All values below are estimates from a machine-learned model of what the named method would give, not calculations or measurements. Some random noise has been added.

The predicted neutral-state binding energy for an added F atom on top of the layer as a nearest neighbour of P on the Se sublattice in MoSe2 monolayer, using ML-hybrid DFT (HSE06), is about 2.7 eV.
As for the Na–Fe complex (Na_La–Feᵢ) in A-La₂O₃, the pair binding energy (isolated defects minus complex) for neutral defects with ML-hybrid DFT (HSE06) comes out at 5.12 eV.
For Li at an interstitial site paired with Ca incorporated on the Ga sublattice (Liᵢ–Ca_Ga) in CuAu-type InGaAs₂ (an ordered alloy), the E_bind for neutral pair from neutral constituents (energy cost of separating the pair) expected from ML-hybrid DFT (HSE06) is 1.18 eV.
For reference, the ML-hybrid DFT (HSE06) binding energy (positive if they attract) (between neutral defects) for a nearest-neighbor Zn_Sn–Bᵢ pair in cassiterite (SnO₂) is 4.6 eV.
Applied to substitutional strontium on the silicon site adjacent to hafnium in an interstitial position in zircon (ZrSiO4), ML-hybrid DFT (HSE06) gives the binding energy of the complex for neutral defects (energy released on pairing) as 10.1 eV.
Note on a pair made of substitutional Sn on the Si site and an interstitial B atom in beta-Si₃N₄: binding energy (neutral defects, isolated defects minus complex) with ML-hybrid DFT (HSE06) is 1.0 eV.
The table lists the ML-hybrid DFT (HSE06) neutral-pair binding energy (positive when the pair is more stable than its separate neutral parts) for the first-neighbour pair formed by Fe at a site normally held by W and the vanadium adatom in WSe2 monolayer as about 3.55 eV.
System: the C-Fe pair (C_{Sc}–Feᵢ) in cubic Sc₂O₃; functional: ML-hybrid DFT (HSE06); binding energy (positive if they attract) (between neutral defects): 2.98 eV.
Our ML-hybrid DFT (HSE06) estimate of the binding energy E_b (neutral pair from neutral constituents, energy released on pairing) for Mn on Al's site next to interstitial Cr in theta-Al2O3 (C2/m) is about 3.4 eV.
ML-hybrid DFT (HSE06) predicts the binding energy Eb for neutral defects (positive = bound) for a defect pair of interstitial lithium and interstitial vanadium in cubic ZnTe to be 1.1 eV.
The ML-hybrid DFT (HSE06) result for the binding energy (positive if they attract) (between neutral defects) of a vacancy of O next to Nb on Zr's site in monoclinic ZrO2 (P21/c) is -0.23 eV.
Within ML-hybrid DFT (HSE06), the binding energy (positive if they attract) (between neutral defects) for the lithium–copper complex (Li(Zr)–Cu(Zr)) in zircon-type ZrSiO4 comes to 0.4 eV.
ML-hybrid DFT (HSE06) predicts the complex binding energy for neutral pair from neutral constituents (energy released on pairing) for a complex of interstitial Ag and a substitutional S impurity at the O site in corundum (aluminum(III) oxide) to be 0.52 eV.
ML-hybrid DFT (HSE06) | a vanadium atom occupying an aluminum lattice site neighboring a gold atom occupying an aluminum lattice site in aluminum arsenide (AlAs) | binding energy (positive if they attract) (between neutral defects) | 1.99 eV
